# Estimates from a network trained on simulations for real and hypothetical materials (not calculations)

[ML-r2SCAN+rVV10] triclinic C₁₆H₁₁BrO₂ (P1̄, #2): energy distance from the lowest conduction band to the next = 0.1 eV
[ML-r2SCAN+rVV10 with HSE06 band edges] tetragonal ZnSnSb₂ (I4̄2d, #122), Sbᵢ defect, in the growth that favours it most (remark: further charges may be stable): defect formation energy at the valence band maximum (q = +2) = 2.9 eV
[ML-r²SCAN] monoclinic V₄P₃ (C2/m, #12): real part of the dielectric function at 633 nm = 3
[ML-r²SCAN] orthorhombic Zr₅NbW₄ (Pmma, #51): elastic stiffness constant C13 = 125 GPa
[ML-r2SCAN with HSE06 band edges] LiBF4·H2O (Pnna), O on F's site (remark: further charges may be stable): acceptor level (0/-) below Ec = 5.3 eV
[ML-r²SCAN] cubic Mn₃Ga₂Fe₁₁ (F4̄3m, #216): unscreened free-electron (Drude) plasma energy = 3.5 eV
[ML-HSE] SrZn3O4 (Pmn21): estimated energy gap including spin-orbit interaction = 2.9 eV
[ML-r²SCAN] trigonal VWAlC (P3̄m1, #164): interband ε2 at 1 eV = 28
[ML-r²SCAN] SmTiSi (P-3m1): λ × ρ0 = 29 ×10⁻¹⁶ Ω m²
[ML-r²SCAN] SrTa8O14 (Pbam), neutral Sr vacancy, Sr-rich: change in net magnetic moment = 0.1 μ_B
[ML-r2SCAN+rVV10] trigonal Mg₁₆SbS₁₅ (P3̄, #147): cohesive energy including spin-orbit coupling = 3.9 eV atom⁻¹
[ML-r2SCAN+rVV10] monoclinic Cu₂In₂Al₃S (C2, #5): arithmetic mean of the phonon frequencies = 189 cm⁻¹
[ML-r²SCAN] (103)-oriented tetragonal Ca₂LaCu₂TaO₈ surface (P4/mmm, #123): estimated band gap energy at the crystal face = 0.0 eV
[ML-r²SCAN] tetragonal Ni₉BiCu₂ (P4/mmm, #123): elastic stiffness constant C13 = 147 GPa
[ML-r²SCAN] cubic KCaAlH₆ (F4̄3m, #216): mdh* = 2.0 mₑ
[ML-r2SCAN+U] TlAs3O8 (C2/m): elastic stiffness constant C33 = 49 GPa
[ML-r2SCAN+rVV10 shifted to the HSE06 gap] monoclinic K₅Na₃USeO₆ (C2, #5): α at 589 nm (direct transitions only) = 0 per μm
[ML-r2SCAN+rVV10] orthorhombic SrAg₂GeSe₄ (Pmn2₁, #31): elastic stiffness constant C44 = 11 GPa
[ML-r²SCAN] CeIn3 (Pm-3m): R(650 nm) = 70 %
[ML-r²SCAN] hexagonal Zn₂GaCr₃Te₈ (P6₃mc, #186), at 300 K: lattice part of the thermal conductivity along c = 5 W/m-K
[ML-r2SCAN+rVV10] tetragonal MoSi₂ (001)/cubic CaF₂ (111) junction: interfacial dipole shift = 1.3 eV
[ML-r²SCAN] K4SbTa3O12 (Im-3m): cohesive energy of the solid = 5.8 eV atom⁻¹
[ML-r²SCAN] orthorhombic VFe₄Ru₃ (Immm, #71): σ_abs/V for a small spherical nanoparticle in water at λ = 700–1350 nm = 3.2 μm²/μm³
[ML-r²SCAN] tetragonal CuZn₂AlSe₄ (I4̄2m, #121): maximum longitudinal piezoelectric coefficient d33* = 0 pC/N